Surrogate-model predictions

formula	symmetry	case	method	result
orthorhombic Si2N2O	-	Ge at a site normally held by Si next to the Ni interstitial	ML-HSE06	binding energy (positive if they attract) (between neutral defects) 0.48 eV
3C-SiC	-	Bi on Si's site next to interstitial Na	ML-estimated HSE06	binding energy for all-neutral constituents -0.34 eV
cubic Sc2O3	Ia-3	substitutional Na on the Sc site and the C_i defect side by side	ML-estimated HSE06	binding energy at E_F = mid-gap 2.31 eV
wurtzite AlN	-	extra N atom between lattice sites immediately neighbouring a single Be atom replacing Al	ML-estimated HSE06	binding energy (positive if they attract) (Be_Al(-1) + N_i(0) → Be_Al–N_i(-1)) 0.94 eV
BN	F-43m	extra H atom between lattice sites directly beside the As_N substitutional defect	ML-estimated HSE06	pair binding energy (As_N(0) + H_i(+1) → As_N–H_i(+1)) 0.57 eV
InP (indium phosphide)	-	defect pair of a Fe substitutional on In and a vanadium interstitial	ML-predicted hybrid DFT (HSE06)	binding energy (positive if they attract) (Fe_In(-1) + vanadium_i(+2) → Fe_In–vanadium_i(+1)) 1.19 eV
rutile SnO2	P42/mnm	C at an O site paired with a Se atom occupying an O site	surrogate HSE06	reaction energy gain for C_O(+2) + Se_O(0) → C_O–Se_O(+2) 0.89 eV
bulk 2H-WSe2	-	Mg_W-H_i pair	surrogate HSE06	stabilization energy of the pair in Mg_W(-3) + H_i(+1) → Mg_W–H_i(-2) 1.55 eV
HfSiO4	I41/amd	complex of Cu on the Si site and Si substituting for Hf	ML-estimated HSE06	binding energy with pair and constituents neutral 1.27 eV
rhombohedral LaAlO3	R-3c	nearest-neighbour configuration of K at an interstitial site and one Hf atom in place of a host Al atom	ML-HSE06	binding energy (positive if they attract) (Hf_Al(+1) + K_i(+1) → Hf_Al–K_i(+2)) -0.04 eV
monoclinic ZrO2	-	W on Zr's site next to interstitial C	ML-estimated HSE06	binding energy for E_F pinned at mid-gap 0.16 eV
β-Ga2O3	-	one Ag atom in place of a host Ga atom adjacent to Ge at a site normally held by Ga	ML-HSE06	defect-pair binding energy for Ag_Ga(-2) + Ge_Ga(+1) → Ag_Ga–Ge_Ga(-1) 0.93 eV
litharge-type SnO	-	Zr on the Sn site paired with a Mn_i interstitial	ML-estimated HSE06	reaction energy gain for Zr_Sn(0) + Mn_i(+2) → Zr_Sn–Mn_i(+2) 0.24 eV
wurtzite GaN	P63mc	beryllium replacing a gallium atom paired with a gallium interstitial	ML-HSE06	charge-neutral pair binding energy 5.09 eV
diamond	-	extra N atom between lattice sites with Ge substituting for C as its nearest neighbour	estimated HSE06	fixed-charge binding energy (q = -1) 0.27 eV
c-Si	-	nearest-neighbour configuration of the Fe_i defect and the Ag_Si substitutional defect	surrogate HSE06	pair binding energy for a Fermi level at the valence band's top 0.71 eV